Under ambient conditions, CsCl3 has an ML-estimated bulk modulus of 9 GPa. Under ambient conditions, NaCeSSe has an ML-estimated volume per atom of 26.5 Å³. Under ambient conditions, Pr3GaO6 has an ML-estimated energy gap of 4.8 electronvolts. Under ambient conditions, EuMnAsO has an ML-estimated Debye temperature Θ_D of 266 kelvin. Under ambient conditions, K2Mo2S7 has an ML-estimated enthalpy of formation of -0.84 eV/atom. Under ambient conditions, SrH8C2S2N2O4 has an ML-estimated volume per atom of 12.08 Å³. Under ambient conditions, CsSi2 has an ML-estimated Debye temperature Θ_D of 199 kelvin. Under ambient conditions, Ca6CdSe2S5 has an ML-estimated elastic constant C12 of 33.1 GPa. Under ambient conditions, Na7AgW4O16 has an ML-estimated Young's modulus of 58 GPa. Under ambient conditions, TbVTe4 has an ML-estimated elastic constant C12 of 23.5 GPa. Under ambient conditions, ZnAu2 has an ML-estimated Debye temperature Θ_D of 182 kelvin. Under ambient conditions, In3GaFeS7 (P63, No. 173) has an ML-estimated volume per atom of 22.8 Å³. Under ambient conditions, Gd2Sb0.64Nb0.36O2 (I4/mmm, No. 139) has an ML-estimated energy gap of 0.52 electronvolts. Under ambient conditions, Sr3Al2S6 has an ML-estimated ionization potential of 5.0 electron volts. Under ambient conditions, Bi(CuSe)3 has an ML-estimated enthalpy of formation of -0.30 eV/atom. Under ambient conditions, MgSnNb2O8 (P2/c, No. 13) has an ML-estimated low-frequency dielectric constant of 18.